Rough figures, taken from calculations and perturbed at random

approximate HSE06 run on monoclinic HfO2, C_O-V_O pair (remark: C_O–v_O(+6) may not be converged) finished: +6/+4 level relative to the VBM = 2.01 eV